Estimates, from a fitted model

For each compound: ML-estimated bandgap [eV]; ML-estimated heat of formation [eV per atom]; ML-estimated elastic modulus E [GPa]
GaTe₆Br₃ is 1.26 -0.35 23.6
NaEu₀.₉₂Yb₀.₀₈Se₂O₆ is 2.87 -1.88 65
Ba₂Ti₄S₉F₂ is 1.17 -2.09 73
KCu2O2 is 2.00 -1.07 54
Mg₃Sb₁.₄₂Na₀.₅₈ is 0.74 -0.39 50
Li₂Sr₃C₃O₉F₂ is 6.63 -2.65 75
BaCNClO is 5.22 -1.82 39.1
Si₀.₉₂Ge₀.₀₈O₂ is 7.89 -3.05 92
Cs2SrTe4Sn is 1.54 -1.09 18.9
MgCr₂Cu₂O₆ is 1.90 -1.96 164
RbK(AsSe₄)₂ is 1.91 -0.47 21.0
RbNbSe₂S₇ is 1.78 -0.64 25.4
BaTiSO₆ [No. 149] is 3.43 -2.62 97
CsTaSnS₅ [No. 2] is 1.69 -1.00 37.4
Bi2Sb2Se3O3 is 0.89 -0.83 65
YBeFeO₄ is 2.21 -2.88 196